Learned estimates of DFT results for possibly hypothetical materials (not simulated directly):

1. SrNi8(301) slab (space group I4/mmm): an ML model of the study of adsorption in HSE06+D4 (starting from r2SCAN's structures) adsorption energy of F by HSE06+D4 -1.55 eV
2. film of SrBiO3 (010) [P21/c] on HfO2 (110) [Fm-3m]: ML-r2SCAN+rVV10 with HSE06 band edges valence offset (film less substrate) 1.30 eV
3. Mg2SbN3 (space group C2/m): ML-DD-r2SCANH with spin-orbit coupling predicted band gap 3.70 eV
4. CsZr2Cl9 (space group P2/c): ML-r2SCAN+rVV10 hole mass 6.4 m_e
5. BiZrO3F (space group R-3m): ML-r2SCAN shear modulus 53 GPa
6. BaRh4Sb12 (space group Im-3): ML-r2SCAN shear modulus 49 GPa
7. Tl(0001) on SnO2(110) (rutile structure): ML-r2SCAN+rVV10 with HSE06 band edges electron barrier -0.47 eV
8. Ba3SrCa2Al2O12 (space group R-3m): ML-GW (G0W0 from r2SCAN) predicted band gap 5.19 eV